A fitted model's guesses for possibly hypothetical materials.

Formula, Space group, Case, Functional, Remark, Result
La2MnNiGe4, No. 38, -, ML-r²SCAN, -, shear modulus 47.6 GPa
Be2SiTe4, No. 82, "neutral V_{Te} defect, in the tellurium-rich limit", ML-r²SCAN, -, formation energy 2.47 eV
ordered HgGeSb1.5P0.5(30-1), No. 5, -, ML-r²SCAN+rVV10, -, surface energy 0.54 J/m²
SrAc2Al2ReBi2O12, Pc, Al vacancy, ML-r²SCAN with HSE06 band edges, further charges may be stable, transition level above valence band (+1/0) 0.35 eV